Estimates, from a fitted model

For each compound: ML-estimated heat of formation [eV/atom]; ML-estimated highest phonon frequency [cm⁻¹]; ML-estimated T_m [kelvins]; ML-estimated thermal conductivity k [W m⁻¹ K⁻¹]
CaNa2Hg2O4, -1.5, 677, 1100, 2.02
KHoSe2, -2.0, 186, 1743, 2.80
Fe2.77Si0.23O4, -1.8, 758, 1662, 5.5
Tl3GeF7, -2.2, 538, 701, 0.62
TiW2Ge, -0.30, 310, 2248, 14.7
TeS3, 0.00, 403, 527, 1.60
Rb2Sb3, -0.40, 196, 812, 0.88
Pd0.97K0.03Pb0.94O2, -0.9, 598, 1332, 3.63